Neural-network predictions for known or invented materials

We ran ML-r2SCAN+rVV10 and r2SCAN on MgSe2O6F2 (P-3) and found that its sum of IR intensities is 4281 km/mol. We ran ML-r2SCAN on SrLa2Se4 (Pnma) and found that its sum of IR intensities is 2007 km/mol. When Ga3VO6 (P-1) is calculated with ML-r2SCAN+U and HSE06, the sum of IR intensities is 7537 km/mol. When Li2SrCr2Se5 (P21/m) is calculated with ML-r2SCAN, the sum of IR intensities is 2921 km/mol. We ran ML-r2SCAN+U and HSE06 on YMoO4 (Pnc2) and found that its sum of IR intensities is 7246 km/mol. When RbZnTaO4 (P21) is calculated with ML-r2SCAN, the sum of IR intensities is 4224 km/mol. We ran ML-r2SCAN and HSE06 on Rb2NbBr6 (P1) and found that its sum of IR intensities is 963 km/mol. When Mg6RuN5 (Cmcm) is calculated with ML-r2SCAN and HSE06, the sum of IR intensities is 10896 km/mol. We ran ML-r2SCAN on Sr5ZnS2O12 (P-1) and found that its sum of IR intensities is 12479 km/mol. We ran ML-r2SCAN on Sn2P7H (P213) and found that its sum of IR intensities is 2154 km/mol. We ran ML-r2SCAN on Zr2Ni2TlBi (P21) and found that its sum of IR intensities is 1891 km/mol. When Ca2SnO4 (Pbam) is calculated with ML-r2SCAN, the sum of IR intensities is 4645 km/mol.